# Predictions of a model fitted to DFT for real and hypothetical materials (not first-principles results)

ML-r²SCAN run on Y2Sc2Ag3 in Cmmm finished: CIE L* = 74
ML-r²SCAN run on Hf3Si5 in R-3m finished: CIE L* = 79